Surrogate-model predictions for possibly hypothetical materials (not simulated directly)

| crystal | method | remark | work of separation W_sep [J/m^2] |
|---|---|---|---|
| Pmc21 AlGaN2(010) [wurtzite (10-10)] on P4/nmm BaHI(001) | ML-r2SCAN+rVV10 | this method failed a lab check | 0.4 |
| Fm-3m Li2Te(110) on P41212 Ti5Si4(001) | ML-r2SCAN+rVV10 | this method failed a lab check | 1.2 |
| P42/ncm AuI(001) on Pmn21 AgCd2GaS4(100) | ML-r2SCAN+rVV10 | this method failed a lab check | 0.2 |
| film of SrAs(101̄0) on ZnGeN₂(010) | ML-r2SCAN+rVV10 | this method failed a lab check | 1.6 |
| film of SiTe₂(101̄0) on Pd₁₆S₇(110) | ML-r2SCAN+rVV10 | this method failed a lab check | 1.9 |
| film of RuO₂(100) on BaSnO₃(100) | ML-r2SCAN+rVV10 | this method failed a lab check | 1.4 |
| film of Ta₄N₅(001) on OsSb₂(110), lattice match 3 | ML-r2SCAN+rVV10 | this method failed a lab check | 1.3 |
| P63/mmc Sc2O2S(0001) on Pbcn W2C(010) | ML-r2SCAN+rVV10 | this method failed a lab check | 2.4 |
| Fm-3m KBr(100) on Pm-3m LaAlO3(110) | ML-r2SCAN+rVV10 | this method failed a lab check | 0.4 |
| film of TmTl(110) on Mg₂PN₃(100) | ML-r2SCAN+rVV10 | this method failed a lab check | 1.4 |
| I4/mmm Ba2ZnN2(101) on Fd-3m TiW(110) [bcc (110)], fit 2 | ML-r2SCAN+rVV10 | this method failed a lab check | 1.4 |
| film of SiGe(110) on SrIn₂O₄(100) | ML-r2SCAN+rVV10 | this method failed a lab check | 2.1 |